Predictions of a model fitted to DFT for known or invented materials (not simulated directly)

When Al₄BaSe₇(010) (Pmn2₁, orthorhombic) (from the bulk band edges) is calculated with ML-r2SCAN+rVV10, the VBM depth below vacuum is 6.04 eV.